ML estimates for real and hypothetical materials.

amorphous Si17.5Y11.7Al9.7O48.8N12.2 by ML-HSE (remark: a learned potential made the glass) => predicted band gap including tail states 4.62 eV
amorphous Si26.6Mg11.9O54.1N7.4 by ML-HSE (remark: a learned potential made the glass) => predicted band gap including tail states 4.72 eV